Machine-learning estimates, not calculations

film of MgAg(100) on magnesium diboride (10-11)
functional: ML-predicted r2SCAN+rVV10
ideal work of separation (W_sep): 1.75 J/m^2

film of BaNb4O6(001) on cadmium silicon arsenide (101)
functional: ML-predicted r2SCAN+rVV10
remark: this method failed a lab check: work of separation
ideal work of separation (W_sep): 0.61 J/m^2